Neural-network predictions for known or invented materials (not calculations)

When Pd5Co7Al3Hf4La3 (P4/mmm) is calculated with ML-r2SCAN, the modulus of rigidity is 52 GPa.
We ran ML-r²SCAN+rVV10 with HSE06 band edges on 1L-PtTe2 in contact with Mo(111) (remark: this method failed a lab check) and found that its electron injection barrier is 1.14 eV.